Properties predicted by machine learning for possibly hypothetical materials (not simulated directly)

ML-HSE06 run on SnPdBaS4 in I4/mcm, barium-on-sulfur antisite defect (Ba_S) (remark: further charges may be stable) finished: acceptor ionization energy (−1/0) = 2.03 eV
ML-DD-RSH-CAM run on GaZnPS in R3m, phosphorus-on-sulfur antisite defect (P_S) (remark: further charges may be stable) finished: acceptor ionization energy (−1/0) = 0.31 eV
ML-HSE06 run on AuTlS in Cmce, gold-on-thallium antisite defect (Au_Tl) (remark: further charges may be stable) finished: acceptor ionization energy (−1/0) = 0.76 eV
ML-HSE06 run on MgScGaCl6 in P-31c, interstitial H (remark: further charges may be stable) finished: acceptor ionization energy (−1/0) = 1.87 eV